Properties predicted by machine learning for real and hypothetical materials

(100)-oriented orthorhombic BaCa2ZnS4 surface (#63), from the bulk band edges; ML-r2SCAN meta-GGA; VBM depth below vacuum 5.08 eV
monoclinic ordered CsTa0.25Nb0.75O2F2 (#13); ML-HSE06, on the structure from r²SCANh; ε∞ (HSE06) 3.16